Task: estimate the ML-r2SCAN result for amorphous Si67La33 at 2.488 g/cm³ (remark: a learned potential made the glass).
Answer: static k value 19.3

Task: estimate the ML-r2SCAN result for amorphous N73Si27 oxide (remark: a learned potential made the glass).
Answer: static k value 6.10